Machine-learning estimates, not calculations

AgMg(110)/LiTaO3(10−10) stack | estimated r2SCAN+rVV10 (remark: this method failed a lab check: a work of adhesion's change between two substrates) | ideal work of separation (W_sep) 0.94 J m⁻²
P63/mmc Ti2AlC(0001) on F-43m AlSb(111)B | estimated r2SCAN+rVV10 (remark: this method failed a lab check: work of separation) | separation work 3.28 J m⁻²
I222 Ag2BaSnS4(001) on Pa-3 MgTe2(110) | estimated r2SCAN+rVV10 | separation work 0.52 J m⁻²
FeCo(110)/HfSi(001) | estimated r2SCAN+rVV10 | separation work 3.49 J m⁻²
Pd2B(010)/Zn2V2O7(110) | estimated r2SCAN+rVV10 (remark: this method failed a lab check: work of separation) | separation work 0.92 J m⁻²
Lu2Si2O7(110)/RuSb2(010) | estimated r2SCAN+rVV10 | separation work 0.46 J m⁻²
I41/amd Zr9S2(001) on I4/mcm Mo5Si3(100) | estimated r2SCAN+rVV10 | separation work 4.1 J m⁻²
HfRu(100)/Sc5Si3(0001) | estimated r2SCAN+rVV10 | separation work 3.98 J m⁻²
Pd(111)/LaZn5(0001) | estimated r2SCAN+rVV10 | separation work 4.04 J m⁻²
C2/c Cu6Sn5(110) on I-42d CuInS2(110) | estimated r2SCAN+rVV10 (remark: this method failed a lab check: work of separation) | separation work 1.02 J m⁻²
TaNi2(001)/Pt2Si(101) | estimated r2SCAN+rVV10 | separation work 3.55 J m⁻²
bcc W(100)/BiCuS2(001) | estimated r2SCAN+rVV10 (remark: this method failed a lab check: work of separation) | separation work 3.16 J m⁻²
NbB(010)/MgB4(101) | estimated r2SCAN+rVV10 (remark: this method failed a lab check: work of separation) | separation work 3.31 J m⁻²
WSi2(110)/K2MgH4(001) | estimated r2SCAN+rVV10 (remark: this method failed a lab check: work of separation) | separation work 1.12 J m⁻²
GaS(0001)/BP(111)B | estimated r2SCAN+rVV10 | separation work 0.24 J m⁻²
TiB2(0001)/Nb3Pt(100) | estimated r2SCAN+rVV10 | separation work 5.42 J m⁻²
Fm-3m Xe(110) on P-4m2 AlInAs2(001) [zincblende (100)] | estimated r2SCAN+rVV10 | separation work 0.17 J m⁻²
Ta(110)/YPtSb(110) | estimated r2SCAN+rVV10 (remark: this method failed a lab check: work of separation) | separation work 3.37 J m⁻²
FeAl6(100)/TiSi2(010) [Cmcm] | estimated r2SCAN+rVV10 | separation work 2.86 J m⁻²
NiAl(110)/ThIr5(11-21) | estimated r2SCAN+rVV10 | separation work 4.04 J m⁻²
C2/m CuAl(001) on Fm-3m Co2FeAl(111) | estimated r2SCAN+rVV10 | separation work 3.93 J m⁻²
TiB2(10-12)/YCuS2(100) | estimated r2SCAN+rVV10 (remark: this method failed a lab check: work of separation) | separation work 2.15 J m⁻²